Neural-network predictions for known or invented materials (not first-principles results)

Calculations on Si₄TeO₇ (P4̄) with ML-DFT (r2SCAN) (remark: without LO-TO splitting) yield a maximum zone-center phonon frequency (no LO-TO splitting) of 1147 1/cm.
With ML-DFT (r2SCAN), we obtain for PrHf2F11 (Ibam) (remark: without LO-TO splitting) a maximum zone-center phonon frequency (no LO-TO splitting) of 659 1/cm.
Calculations on Cu₃In (Pm3̄m) with ML-DFT (r2SCAN) (remark: without LO-TO splitting) yield a maximum zone-center phonon frequency (no LO-TO splitting) of 203 1/cm.
Calculations on SbO₂Cl (Cc) with ML-DFT (r2SCAN) (remark: without LO-TO splitting) yield a maximum zone-center phonon frequency (no LO-TO splitting) of 800 1/cm.
With ML-DFT (r2SCAN), we obtain for SrMnRuO5 (C2/c) (remark: without LO-TO splitting) a maximum zone-center phonon frequency (no LO-TO splitting) of 752 1/cm.
Calculations on Zn₄Cs₂Te₂SeO₃ (P3) with ML-HSEsol (remark: without LO-TO splitting) yield a maximum zone-center phonon frequency (no LO-TO splitting) of 664 1/cm.
With ML-r2SCAN+rVV10, we obtain for Mn₃Rb₂I₈ (C2/m) (remark: without LO-TO splitting) a maximum zone-center phonon frequency (no LO-TO splitting) of 167 1/cm.
Calculations on IrMg₃H₅ (C2) with ML-DFT (r2SCAN) (remark: without LO-TO splitting) yield a maximum zone-center phonon frequency (no LO-TO splitting) of 1988 1/cm.
Calculations on AgAcOS (P4/nmm) with ML-DFT (r2SCAN) (remark: without LO-TO splitting) yield a maximum zone-center phonon frequency (no LO-TO splitting) of 442 1/cm.
Calculations on SrSeO₃ (Pm) with ML-DFT (r2SCAN) (remark: without LO-TO splitting) yield a maximum zone-center phonon frequency (no LO-TO splitting) of 816 1/cm.
With ML-r2SCAN+rVV10, we obtain for C₂₆H₁₆N₈O₄ (P1̄) (remark: without LO-TO splitting) a maximum zone-center phonon frequency (no LO-TO splitting) of 3272 1/cm.
With ML-DFT (r2SCAN), we obtain for Ho₆Ca₂BaO₁₂ (R3̄) (remark: without LO-TO splitting) a maximum zone-center phonon frequency (no LO-TO splitting) of 629 1/cm.